Estimates from a network trained on simulations for materials that may not exist (not simulated directly).

Calculations on Pt$_{6}$CuZn$_{2}$Mg$_{3}$ (P2/m, no. 10) with ML-r²SCAN yield a ρ$_{0}$ × λ of 12.3 ×10⁻¹⁶ Ω m².